Learned estimates of DFT results for possibly hypothetical materials (not calculations)

## rhombohedral Na2TaNbO6 (space group R3), at 300 kelvin
ML-r2SCAN meta-GGA results
lattice thermal conductivity without isotope scattering: 3.6 W m-1 K-1

## orthorhombic CaMnOTe (space group Cmc21), at 300 kelvin
ML-r2SCAN meta-GGA results
lattice thermal conductivity without isotope scattering: 3.13 W m-1 K-1

## triclinic Al2Se4O10(O2) (space group P-1)
ML-r2SCAN+rVV10 results
κ_L (avg., isotopically pure, 300 K, r2SCAN-BTE): 6.0 W m-1 K-1

## orthorhombic MgCa2WN4 (space group Pmn21), at 300 kelvin
ML-r2SCAN meta-GGA results
lattice thermal conductivity without isotope scattering: 12.7 W m-1 K-1

## Ca13Te6P6O40 (space group P-1), temperature: 300
ML-r2SCAN meta-GGA results
κ_L (avg., isotopically pure, 300 K, r2SCAN-BTE): 1.17 W m-1 K-1

## NaTlWF6 (space group P-31c), at 300 K
ML-r2SCAN+U results
lattice thermal conductivity without isotope scattering: 0.61 W m-1 K-1

## orthorhombic Si2AlScO8 (space group Immm), at 300 kelvin
ML-r2SCAN meta-GGA results
lattice thermal conductivity without isotope scattering: 18.9 W m-1 K-1

## tetragonal Sr2PbTeSe2 (space group I4/mmm)
ML-r2SCAN+rVV10 results
κ_L (avg., isotopically pure, 300 K, r2SCAN-BTE): 2.82 W m-1 K-1

## monoclinic SrCa5Te6 (space group C2/m), at 300 kelvin
ML-r2SCAN+rVV10 results
lattice thermal conductivity without isotope scattering: 7.2 W m-1 K-1

## orthorhombic CdZnS2 (space group Pmn21), at 300 kelvin
ML-r2SCAN+rVV10 results
lattice thermal conductivity without isotope scattering: 9.5 W m-1 K-1

## BaSr2Zr3Se9 (space group Pmn21), at 300 K
ML-r2SCAN meta-GGA results
lattice thermal conductivity without isotope scattering: 0.87 W m-1 K-1

## monoclinic BaCa3Mg2O4F4 (space group Cm), at 300 kelvin
ML-r2SCAN meta-GGA results
lattice thermal conductivity without isotope scattering: 2.76 W m-1 K-1